Machine-learned estimates follow: all values approximate what the named method would give, and none is a calculation or measurement. Some random noise has been added.

In ML-predicted r2SCAN+rVV10, the work of separation after relaxation associated with Rh(111) on LaAlO$_{3}$(10$\bar{1}$0) with Cl at an areal density of 7.9 nm^-2 between them (remark: this method failed a lab check: a work of adhesion's change between two substrates) is 0.7 J m-2.
ML-predicted r²SCAN predicts the work of separation (relaxed separated slabs minus the joined interface, per unit area, with the impurity on its preferred side) for W$_{2}$C(111) coated with Sn(100), with S at a dose of 7.1e14 cm^-2 at the boundary (remark: not checked against measurements) to be about 0.5 J m-2.
The entry for Ag(111) on N-terminated Ta$_{2}$N(11$\bar{2}$1) with 8.8 atoms of P per square nanometre trapped beneath the film (remark: not checked against measurements) records the ML-predicted r²SCAN work of separation (relaxed separated slabs minus the joined interface, per unit area, with the impurity on its preferred side) as 1.0 J m-2.
Turning to a layer of Al(001) on a substrate of MgO(001) with O at 0.90 monolayer coverage sandwiched between them (remark: not checked against measurements), the ML-predicted r²SCAN separation energy per unit area (after relaxation, impurity kept on the side that minimizes the energy) amounts to 0.6 J m-2.
The ML-predicted r²SCAN impurity-modified work of separation for In(101) on C54-structured TiSi$_{2}$(010) with 6.2 B atoms per square nanometre between them (remark: not checked against measurements) is 1.0 J m-2.
For an overlayer of Li(110) on TaN-terminated Ta$_{2}$N($\bar{1}$2$\bar{1}$1) with H impurities at 1.2e15 cm⁻² at the buried interface (remark: not checked against measurements), ML-predicted r²SCAN gives the work of separation as 2.0 J m-2.
Next is Pt(001) bonded to Re-terminated ReB$_{2}$(0001) with an amount of S equivalent to 0.55 ML in between (remark: this method has passed no lab check, and failed one on pairs that react), where ML-predicted r2SCAN+rVV10 puts the interfacial work of separation (both surfaces relaxed, impurity retained by the one that binds it more strongly) at 1.37 J m-2.
ML-predicted r²SCAN puts the relaxed work of separation for an overlayer of Rh(001) on ZrSiO$_{4}$(101) with an amount of Mn equivalent to 2/3 ML at the buried interface (remark: not checked against measurements) at about 2.10 J m-2.
The ML-predicted r²SCAN functional places the work of adhesion (energy per area to part the interface into relaxed surfaces, leaving the impurity where the energy is lower) for Os(0001) deposited over N impurities at 1.2e15 cm⁻² on Ni$_{2}$Si(210) (remark: not checked against measurements) at 1.92 J m-2.
The predicted relaxed interfacial work of separation for LaB$_{6}$(111) coated with Mg(0001), with 1.2e15 Zr atoms per square centimetre at the boundary (remark: this method has passed no lab check, and failed one on pairs that react), using ML-predicted r2SCAN+rVV10, is 1.9 J m-2.
Here the relaxed film-substrate work of separation for the Au(111)/Ta$_{3}$N$_{5}$(011) junction incorporating 4.5 atoms of B per square nanometre (remark: not checked against measurements) is given by ML-predicted r²SCAN as 0.90 J m-2.
Using ML-predicted r2SCAN+rVV10, we find that the interfacial work of separation for a layer of AgMg(110) on a substrate of GaN(10$\bar{1}$0) with 1.2e15 O atoms per square centimetre sandwiched between them (remark: this method failed its lab check) is about 0.8 J m-2.
Next is the Ru(0001)/PdCoO$_{2}$(01$\bar{1}$2) interface after the addition of O at a dose of 1.2e15 cm^-2 (remark: not checked against measurements), where ML-predicted r²SCAN puts the separation energy per unit area (after relaxation, impurity kept on the side that minimizes the energy) at 0.3 J m-2.
Modelling the Cr(110)/NbO(110) boundary decorated with 0.83 ML of H (remark: not checked against measurements) with ML-predicted r²SCAN, one finds that the work of adhesion (energy per area to part the interface into relaxed surfaces, leaving the impurity where the energy is lower) is 2.51 J m-2.
In ML-predicted r²SCAN, the film-substrate work of separation (including relaxation, with the impurity remaining on the surface where it is more stable) associated with the Ni(111)/baddeleyite-structured ZrO$_{2}$(001) interface with 1/4 ML of F (remark: not checked against measurements) is 1.3 J m-2.
Our ML-predicted r²SCAN estimate of the relaxed film-substrate work of separation for W(110)/quartz-structured SiO$_{2}$(0001) with Al at 0.91 monolayer coverage between film and substrate (remark: not checked against measurements) is 0.0 J m-2.
